ML-r2SCAN with HSE06 band edges gives Br on S's site in CdGaAsS [Pca21] (in the growth that favours it most) (remark: further charges may be stable) a ΔE<sub>f</sub>(q = 0) with the Fermi energy at the VBM of 1.0 eV.

ML-r2SCAN with HSE06 band edges gives a Cu interstitial defect in trigonal ordered Mg<sub>0.125</sub>Zn<sub>0.875</sub>O [P3m1, No. 156] (in the growth environment that most promotes this defect) (remark: further charges may be stable) a ΔE<sub>f</sub>(q = 0) with the Fermi energy at the VBM of 3.1 eV.